Estimated by a model fitted to DFT

At the estimated HSE06 level, the Cl_O-Cu_i pair in α-Al2O3 (remark: shallow levels aren't counted) shows a location of ε(+2/0) above the valence band edge of 6.59 eV. At the estimated HSE06 level, one As atom in place of a host O atom and Ba occupying one Hf site side by side in baddeleyite-type HfO2 (remark: shallow levels aren't counted) shows a ε(+3/+1) referenced to the valence band edge of 2.32 eV. At the ML-HSE06 level, F at an interstitial site paired with substitutional Li on the Si site at nearest-neighbour distance in alpha-quartz SiO2 (space group P3221) (remark: shallow levels aren't counted) shows a (-2/-3) level measured from the valence band maximum of 4.84 eV. At the estimated HSE06 level, substitutional Fe on the Hf sublattice next to an extra, interstitial Mn atom in Hf0.5Zr0.5O2 in hafnia's polar orthorhombic form, with Hf and Zr in alternate (001) planes (remark: shallow levels aren't counted) shows a transition level for +2/+1 relative to the VBM of 2.18 eV.